Source of all values: a machine-learned model estimating the named method's output, not calculations or measurements. Some random noise has been added.

As for the Ru(0001)/Zr-ended CaZrO3(010) (orthorhombic perovskite structure) junction incorporating a sheet density of 7.3e14 Cl atoms per cm² (remark: this method failed a lab check: a work of adhesion's change between two substrates), the relaxed film-substrate work of separation with ML-estimated r2SCAN+rVV10 comes out at 0.6 J/m².
Applied to W(110) on TaN-ended ε-Fe2N-type Ta2N(10-11) with Cl at 0.20 monolayer coverage trapped beneath the film (remark: this method has passed no lab check, and failed one on pairs that react), ML-estimated r2SCAN+rVV10 gives the relaxed work of separation (impurity left on the energetically preferred surface) as 1.93 J/m².
For Ru(0001) bonded to C-ended ζ-Fe2N-type W2C(110) with Cl at a coverage of 0.42 ML in between (remark: this method has passed no lab check, and failed one on pairs that react), the ML-estimated r2SCAN+rVV10 separation energy per unit area (after relaxation, impurity kept on the side that minimizes the energy) is about 0.9 J/m2.
At the ML-estimated r2SCAN level, the interfacial work of separation for NiAl(110) on WSi2(001) (molybdenum disilicide structure) with 0.43 ML of S where the two meet (remark: not checked against measurements) is 0.6 J/m².
For Mo-ended SrMoO3(001) (cubic perovskite structure) coated with Bi(0001), with 8.2e14 atoms/cm² of B at the boundary (remark: this method has passed no lab check, and failed one on pairs that react), the relaxed work of separation (cost per unit area of detaching the film, with the impurity on the more favourable face) at the ML-estimated r2SCAN+rVV10 level of theory is about 1.04 J/m2.
The relaxed work of separation (impurity left on the energetically preferred surface) for Cu(111) in contact with shcherbinaite-type V2O5(001) across an interface containing Al impurities at 9.8e14 cm⁻² (remark: not checked against measurements), according to ML-estimated r2SCAN, is 1.8 J/m2.
ML-estimated r2SCAN puts the relaxed interfacial work of separation for MoB(112) (α-MoB structure) coated with AgMg(110), with 13.0 atoms of H per square nanometre at the boundary (remark: not checked against measurements) at 1.29 J/m².
For Tl(0001) in contact with β-gallia-type Ga2O3(100) across an interface containing 2.8 atoms/nm² of C (remark: not checked against measurements), we find the ML-estimated r2SCAN work of separation to be 0.0 J/m2.
For a layer of Pt(001) on a substrate of wurtzite-type ZnO(10-10) with an amount of C equivalent to 2/3 ML sandwiched between them (remark: this method failed a lab check: a work of adhesion's change between two substrates), ML-estimated r2SCAN+rVV10 gives the relaxed work of separation (impurity left on the energetically preferred surface) as 1.6 J/m2.
When the Ni(001)/TiO2-ended BaTiO3(001) (cubic perovskite structure) stack with 0.62 ML of B between the layers (remark: not checked against measurements) is treated with ML-estimated r2SCAN, the relaxed adhesion energy (work per area to split the interface, minimized over which surface keeps the impurity) is 1.85 J/m2.
Evaluating the relaxed separation work (lower of the values for leaving the impurity on the film or on the substrate) for Cu(111) deposited over S at 3.7 atoms per nm² on SiO2(101) (α-cristobalite structure) (remark: this method failed a lab check: a work of adhesion's change between two substrates) with ML-estimated r2SCAN+rVV10 gives about 0.4 J/m².
With exchange and correlation described by ML-estimated r2SCAN, the relaxed film-substrate work of separation for an interface holding 0.38 ML of O between Au(111) and K-ended cubic perovskite-type KMgF3(001) (remark: not checked against measurements) is 0.1 J/m2.
